Calculated results with some random noise added

| crystal | symmetry | case | method | remark | result |
|---|---|---|---|---|---|
| wurtzite GaN | - | -3 state of Ga-site Fe with an adjacent Ga vacancy, unpaired electrons: 5 | approximate r2SCAN | - | migration energy (within the (0 0 1) plane) 1.92 eV |
| diamond (C) | - | complex of Be replacing a C atom and a Be atom occupying a C site | approximate HSE06 | - | complex binding energy, Be_C(0) + Be_C(0) → Be_C–Be_C(0) 3.34 eV |
| 4H-SiC | - | complex of a H atom at an interstitial site and a H interstitial | approximate HSE06 | - | energy released by the reaction H_i(+1) + H_i(+1) → H_i–H_i(+2) -0.32 eV |
| CaF2 | Fm-3m | Y_Ca-Y_Ca complex | approximate HSE06 | the host may rearrange around Y_Ca–Y_Ca(0) | distance of the +2/0 level below the conduction band 0.8 eV |
| monoclinic HfO2 | - | nearest-neighbor pair of substitutional yttrium on the hafnium sublattice and magnesium substituting for hafnium | approximate HSE06 | - | Fermi-level-dependent binding energy at mid-gap -0.22 eV |
| zinc-blende GaAs | - | Sn_Ga-V_As complex | approximate HSE06 | Sn_Ga–v_As can rearrange into a lower defect | +2/0 level relative to the VBM 0.94 eV |
| zinc-blende GaP | - | Ag_i with charge +1 | approximate HSE06 | - | migration energy (in all three dimensions) 0.1 eV |
| bulk hexagonal BN | - | interstitial Br atoms in the +1 charge state | approximate HSE06 | - | activation energy for migration (within the (0 0 1) plane) 0.27 eV |